Learned estimates of DFT results for real and hypothetical materials (not simulated directly):

ML-r2SCAN with hybrid band edges gives amorphous Ge2In2O7 in contact with Ge (remark: a learned potential made the glass; this method failed a lab check) a barrier height for electrons going from Ge to Ge2In2O7 of -0.06 eV.